Estimates from a network trained on simulations for possibly hypothetical materials.

We ran ML-r2SCAN+U on tetragonal Mo₂YRbO₈ [I4̄] and found that its c-axis hole effective mass is 12 mₑ.
We ran ML-r2SCAN+rVV10 on monoclinic Bi₂Ag₂LaP₂ [Cm] and found that its reflectivity (633 nm) is 50 %.
We ran ML-r²SCAN on orthorhombic TaTbC [Pmmn] and found that its lowest principal unscreened plasma frequency is 1.9 eV.
When hexagonal Mg₂Si₆P₅Rh₄ [P6̄2m] is calculated with ML-r²SCAN, the mean imaginary part of the interband dielectric function from 800 to 2500 nm is 13.